Estimates, from a fitted model

Caption: Hf0.52Ti0.48Se2 unit cell. ML-estimated band gap: 0.01 electronvolts.
Caption: CuC4S7 unit cell. ML-estimated band gap: 3.81 electronvolts.